Surrogate-model predictions

formula  space group  system  method  remark  result
monoclinic ZrO₂  -  complex of Cl incorporated on the O sublattice and K in an interstitial position  ML-estimated HSE06  -  binding energy of the complex ((Cl(O)-Kᵢ)⁰ formed from Cl(O)⁻ + Kᵢ⁺, positive if bound) 0.52 eV
wurtzite ZnO  -  complex of C incorporated on the O sublattice and Cr in an interstitial position  ML-estimated HSE06  -  binding energy of the complex (neutral pair from neutral constituents, positive if bound) 2.1 eV
wurtzite BeO  -  complex of B incorporated on the Be sublattice and Zn incorporated on the Be sublattice  ML-HSE06  -  binding energy of the complex (neutral pair from neutral constituents, positive if bound) 0.57 eV
ZnGaInO₄  #10  complex of Nb incorporated on the Ga sublattice and Te incorporated on the O sublattice, ordered alloy  estimated HSE06  -  binding energy of the complex ((Nb(Ga)-Te(O))⁶⁺ formed from Nb(Ga)²⁺ + Te(O)⁴⁺, positive if bound) -1.66 eV
diamond cubic Si  #227  complex of Cu in an interstitial position and N in an interstitial position  ML-estimated HSE06  shallow levels aren't counted  E(2+/+) - E_VBM 0.01 eV
ZrSiO4  I41/amd  Ag on Si's site next to Nb on Si's site  estimated HSE06  -  binding energy of the complex ((Ag(Si)-Nb(Si))³⁻ formed from Ag(Si)³⁻ + Nb(Si)⁰, positive if bound) 0.24 eV
zinc-blende Si₀.₅Ge₀.₅  -  complex of Nb incorporated on the Ge sublattice and N in an interstitial position, ordered alloy  estimated HSE06  -  binding energy of the complex ((Nb(Ge)-Nᵢ)⁰ formed from Nb(Ge)⁺ + Nᵢ⁻, positive if bound) 1.24 eV
monoclinic HfO2  P21/c  Ti on Hf's site next to interstitial Cu  ML-estimated HSE06  shallow levels aren't counted  E(+/0) - E_VBM 3.34 eV
HfZrO4  Pc  B on Zr's site next to W on Hf's site, an ordered alloy  surrogate HSE06  -  binding energy of the complex (E_F at the CBM, positive if bound) -0.58 eV
corundum (Al₂O₃)  -  complex of Sr incorporated on the Al sublattice and Mn in an interstitial position  ML-predicted HSE06  -  binding energy of the complex ((Sr(Al)-Mnᵢ)⁰ formed from Sr(Al)⁻ + Mnᵢ⁺, positive if bound) 0.72 eV
beta-Ga₂O₃  -  complex of Cl in an interstitial position and Cu in an interstitial position  ML-estimated HSE06  shallow levels aren't counted  E(+/0) - E_VBM 3.14 eV
tetragonal SnO  #129  Wᵢ diffusion, q=+4  estimated HSE06  -  migration barrier 1.4 eV
zinc-blende CdTe  F-43m  Hf on Cd's site next to Sb on Cd's site  ML-estimated HSE06  -  binding energy of the complex (neutral pair from neutral constituents, positive if bound) 0.15 eV
TaN  P-6m2  Au migration by the vacancy mechanism, WC-type, on N's site, paired with a vacancy of N  ML-r²SCAN  -  migration barrier 4.44 eV
C-type Y₂O₃  -  complex of Ge incorporated on the Y sublattice and Sc incorporated on the Y sublattice  surrogate HSE06  shallow levels aren't counted  E(2+/+) - E_VBM 0.6 eV
zinc-blende GaP  -  complex of C incorporated on the Ga sublattice and In incorporated on the Ga sublattice  ML-predicted HSE06  -  binding energy of the complex ((C(Ga)-In(Ga))⁰ formed from C(Ga)⁰ + In(Ga)⁰, positive if bound) 0.23 eV
C-type Sc₂O₃  -  complex of C incorporated on the Sc sublattice and F incorporated on the O sublattice  ML-predicted HSE06  -  binding energy of the complex ((C(Sc)-F(O))²⁻ formed from C(Sc)³⁻ + F(O)⁺, positive if bound) 1.7 eV
hexagonal GaN  -  complex of F incorporated on the N sublattice and a N-on-Ga antisite defect  estimated HSE06  -  binding energy of the complex ((F(N)-N(Ga))²⁺ formed from F(N)²⁺ + N(Ga)⁰, positive if bound) 2.04 eV
ordered zinc-blende In₀.₅Ga₀.₅As  #115  Yᵢ diffusion, q=+3  ML-predicted r²SCAN  -  migration barrier 1.22 eV
anatase (TiO₂)  -  complex of F incorporated on the O sublattice and La incorporated on the Ti sublattice  ML-predicted HSE06  -  binding energy of the complex ((F(O)-La(Ti))²⁺ formed from F(O)⁺ + La(Ti)⁺, positive if bound) 0.09 eV
2H-WSe2  P63/mmc  Ti on W's site next to interstitial H  ML-estimated HSE06  -  binding energy of the complex ((Ti(W)-Hᵢ)⁰ formed from Ti(W)⁻ + Hᵢ⁺, positive if bound) 0.65 eV
wurtzite AlN  #186  complex of As incorporated on the N sublattice and Sr incorporated on the Al sublattice  ML-HSE06  -  binding energy of the complex ((As(N)-Sr(Al))⁻ formed from As(N)⁰ + Sr(Al)⁻, positive if bound) -0.14 eV
zinc-blende BAs  #216  B-vacancy-assisted migration of B-site Sr, q=+2  surrogate r²SCAN  -  migration barrier 3.65 eV
β-Si₃N₄  #176  complex of As incorporated on the Si sublattice and O incorporated on the N sublattice  estimated HSE06  shallow levels aren't counted  E(0/2−) - E_VBM 4.44 eV
Si₂N₂O  #36  complex of F incorporated on the O sublattice and Lu incorporated on the Si sublattice  ML-HSE06  shallow levels aren't counted  E(+/0) - E_VBM 0.58 eV
rutile SnO₂  #136  complex of Ca incorporated on the Sn sublattice and Te incorporated on the O sublattice  surrogate HSE06  shallow levels aren't counted  E(0/−) - E_VBM 2.16 eV
Ni  Fm-3m  O migration by the vacancy mechanism, fcc, on Ni's site, paired with a vacancy of Ni  ML-predicted r²SCAN  -  migration barrier 1.01 eV
4H-SiC  -  complex of Ga incorporated on the C sublattice and P incorporated on the Si sublattice  ML-estimated HSE06  -  binding energy of the complex ((Ga(C)-P(Si))⁰ formed from Ga(C)⁻ + P(Si)⁺, positive if bound) 1.26 eV
rhombohedral TaLiO₃  #161  Ptᵢ diffusion, q=+2  ML-HSE06  -  migration barrier 2.21 eV
ZB InP  -  complex of N incorporated on the P sublattice and Si incorporated on the In sublattice  ML-estimated HSE06  -  binding energy of the complex (E_F at the VBM, positive if bound) -0.09 eV
2H-MoS₂  #194  complex of a Mo-on-S antisite defect and a native Mo interstitial  surrogate HSE06  shallow levels aren't counted  E(+/0) - E_VBM 1.1 eV
zinc-blende GaAs  F-43m  W on Ga's site next to interstitial Be  ML-HSE06  shallow levels aren't counted  E(2+/+) - E_VBM 0.59 eV